Properties predicted by machine learning for materials that may not exist (not first-principles results).

We ran an ML model of a dielectric-dependent hybrid + SOC on the BaSnO3/BiGa0.5Lu0.5O3 interface, strained to PbZrO3 (001) (remark: this method failed a lab check) and found that its hole barrier from the first layer into the second is -1.19 eV.
We ran ML-HSE06 + SOC on the In0.4375Ga0.5625As0.9375P0.0625/AlP interface, strained to InAs (110) (remark: this method failed a lab check) and found that its hole barrier from the first layer into the second is 0.55 eV.
When Mg4CdGe2As2Se7 (#14) is calculated with ML-HSE06 with spin-orbit coupling where it matters, over all directions, the mean electron mass is 0.39 electron masses.
When VGe2/AlGaN2 (10-10) is calculated with ML-r²SCAN with HSE06 band edges (remark: this method failed a lab check), the electron barrier is 1.57 eV.